Properties predicted by machine learning (not calculations).

When the Ba-Al-In compound Ba2Al3In6 (P-62m) is calculated with ML-DFT-r2SCAN, the plasma frequency is 3.23 eV.
We ran ML-DFT-r2SCAN on Sc2Rh3Al (R-3m) and found that its plasma frequency is 4.10 eV.